| formula | space group | system | functional | remark | result |
|---|---|---|---|---|---|
| body-centered cubic W | - | Mg at infinite dilution | ML-r²SCAN | - | solution energy referenced to the solute's elemental chemical potential 1.3 eV |
| Mg2GeF6 | P-31m | - | ML-r²SCAN | - | me* 1.0 mₑ |
| EuPO4 | P2/c | P vacancy | ML-HSE | further charges may be stable | (0/-) CTL above the VBM 1.9 eV |
| Zr6ZnCdO2 | R3m | - | ML-r²SCAN | - | ρ(300 K) 87 μΩ cm |
| Al8N5 | R-3m | - | ML-r²SCAN | - | plasma energy 3.1 eV |
| P63/mmc Be(0001) deposited on Fm-3m Rb2PbCl6(111) | - | - | ML-r2SCAN+rVV10 with HSE06 band edges | this method failed a lab check | electron barrier height -0.2 eV |
| AgMgLuBi | F-43m | - | ML-r²SCAN | - | predicted band-gap energy 0.0 eV |
| PbSnO3–BiScO3 heterointerface, pseudomorphic on LaScO3(001) | - | - | an ML model of a dielectric-dependent hybrid with spin–orbit coupling | this method failed a lab check | CBO (BiScO3 − PbSnO3) 0.6 eV |